Machine-learning estimates for real and hypothetical materials:

| Compound | Method | Remark | Work of interfacial separation per unit area [J/m²] |
|---|---|---|---|
| Ba(110) bonded to KCl(110) (rock salt type) | ML-r2SCAN+rVV10 | this method failed a lab check | 0.33 |
| W(110) bonded to GeO$_{2}$(0001) (quartz structure) | ML-r2SCAN+rVV10 | this method failed a lab check | 1.32 |
| Rh(111) bonded to VB(101) (CrB type) | ML-r2SCAN+rVV10 | this method failed a lab check | 4.97 |
| TiN(001) on WSi2(101) (molybdenum disilicide structure) | ML-r2SCAN+rVV10 | this method failed a lab check | 1.81 |
| Ta(110) on WSi2(110) (molybdenum disilicide structure) | ML-r2SCAN+rVV10 | this method failed a lab check | 4.99 |
| Ca(001) on Sr2TiO4(001) (K2NiF4 structure) | ML-r2SCAN+rVV10 | this method failed a lab check | 1.11 |
| Ir(111) bonded to BAs(110) (zinc blende type) | ML-r2SCAN+rVV10 | this method failed a lab check | 2.84 |
| Ti(0001) bonded to Ti-terminated Ti$_{2}$SnC(0001) (211 MAX type) | ML-r2SCAN+rVV10 | this method failed a lab check | 4.37 |
| Pb(001) bonded to Sr$_{2}$TiO$_{4}$(001) (K2NiF4 type) | ML-r2SCAN+rVV10 | this method failed a lab check | 0.50 |
| Cu(001) bonded to BaF$_{2}$(110) (fluorite type) | ML-r2SCAN+rVV10 | this method failed a lab check | 0.42 |
| Ni(111) bonded to Mo$_{2}$N(001) (anti-anatase type) | ML-r2SCAN+rVV10 | this method failed a lab check | 3.79 |
| Au(001) bonded to Ga-terminated Ti$_{2}$GaC(0001) (211 MAX type) | ML-r2SCAN+rVV10 | this method failed a lab check | 2.76 |
| K(110) bonded to ThO$_{2}$(111) (fluorite type) | ML-r2SCAN+rVV10 | this method failed a lab check | 0.27 |
| Pt(111) bonded to Co-terminated CoSi(111) (FeSi type) | ML-r2SCAN+rVV10 | this method failed a lab check | 3.95 |
| Co(0001) bonded to Ti-terminated TiB$_{2}$(0001) (aluminium diboride type) | ML-r2SCAN+rVV10 | this method failed a lab check | 5.24 |
| Ba(110) bonded to NiSi(011) (MnP type) | ML-r2SCAN+rVV10 | this method failed a lab check | 2.22 |